Machine-learning estimates for real and hypothetical materials (not simulated directly)

Task: estimate the ML-r2SCAN meta-GGA result for BaZr4SiBi4O17 (space group #100).
Answer: hole mass 2.35 m_e

Q: What does ML-r2SCAN+rVV10 give for C11H19NO5 (space group #4)?
A: The hole mass is 11.1 m_e.

Task: estimate the ML-r2SCAN+U result for MoMgRbF6 (space group #74).
Answer: hole mass 8.4 m_e

Task: estimate the ML-r2SCAN+rVV10 result for Bi6Ca8Sr (space group #148).
Answer: hole mass 0.41 m_e

Task: estimate the ML model of a calculation of effective masses (r2SCAN on HSE06's structure, without spin-orbit coupling) result for Ag16Ge7SiO24 (space group #1).
Answer: mean hole mass 6.2 mₑ

Q: What does ML-r2SCAN meta-GGA give for IrAgKF6 (space group #119)?
A: The hole mass is 9.2 m_e.

Task: estimate the ML-r2SCAN+rVV10 result for MgBaSrAs2 (space group #36).
Answer: hole mass 0.62 m_e

Q: What does ML-r2SCAN+U give for La4Al3FeO12 (space group P-1)?
A: The hole mass is 3.3 m_e.

Q: What does ML-r2SCAN+rVV10 give for C32H28N2O6S2 (space group #2)?
A: The hole mass is 8.7 m_e.

Q: What does ML-r2SCAN+rVV10 give for IrPCl2 (space group P3m1)?
A: The hole mass is 2.28 m_e.

Q: What does ML-r2SCAN+rVV10 give for Cd5Te4Se (space group #82)?
A: The hole mass is 0.62 m_e.

Task: estimate the ML-r2SCAN meta-GGA result for Rb2GdScSe2O10 (space group C2/m).
Answer: hole mass 5.4 m_e

Q: What does ML-r2SCAN+rVV10 give for ZnSr2Cl6 (space group #14)?
A: The hole mass is 6.5 m_e.

Q: What does ML-r2SCAN+rVV10, without spin-orbit coupling, averaged at 300 K, over all directions give for Hg4Ga2ZnSe10 (space group #12)?
A: The mean hole mass is 1.06 mₑ.

Q: What does ML-r2SCAN+rVV10 give for RhGa6Cl10 (space group #2)?
A: The hole mass is 3.23 m_e.

Q: What does ML-r2SCAN+rVV10 give for C18H34MgN4O14 (space group #2)?
A: The hole mass is 13.7 m_e.